monolayer HfS$_{2}$/CoSi$_{2}$(111) was studied in ML-r²SCAN+rVV10 with HSE06 band edges (remark: this method failed a lab check), where its electron barrier equals 0.4 eV.
Within ML-r2SCAN meta-GGA, a neutral oxygen-site vacancy in Sr$_{2}$Co(SO$_{3}$)$_{3}$ (#2) (under oxygen-rich conditions) is found to have a formation energy of 3.3 eV.
Ba3LiPa3Ag2S12 (C2/m) was studied in ML-HSE06 hybrid DFT, where its predicted band gap equals 1.8 eV.
Al$_{4}$Zn$_{4}$AgAu$_{3}$ (#65) was studied in ML-r2SCAN meta-GGA, where its bulk modulus equals 106 GPa.
Within ML-r2SCAN meta-GGA, AgCuAl$_{2}$Pt$_{2}$B$_{2}$Te$_{8}$ (#1) is found to have a shear modulus of 30 GPa.
Lithium replacing magnesium in corundum-type Mg$_{4}$Nb$_{2}$O$_{9}$ (under the most favorable growth conditions for the defect) was studied in ML-r²SCAN with HSE06 band edges (remark: further charges may be stable), where its formation energy with Fermi level in mid gap equals 0.3 eV.
The (112) surface of Ba3Sr5Li10Ca2Sb10 (I4mm) (from the bulk band edges) was studied in ML-r2SCAN meta-GGA, where its ionization potential equals 3.4 eV.
The (100) facet of LaRhSi (#198) was studied in ML-r2SCAN meta-GGA, where its work function equals 3.3 eV.